Machine-learning estimates for known or invented materials (not simulated directly)

When Zr3As in I4mm, #107 is calculated with ML-r2SCAN, the electrical resistivity at 300 K is 103 μΩ·cm. When Ca4PtGa in C2/c, #15 is calculated with ML-r2SCAN, the electrical resistivity at 300 K is 55 μΩ·cm. We ran ML-r2SCAN on AlCrNi2Pd2 in Pm, #6 and found that its electrical resistivity at 300 K is 42.0 μΩ·cm. We ran ML-r2SCAN on CaCo2As2 in I4/mmm and found that its electrical resistivity at 300 K is 24.5 μΩ·cm.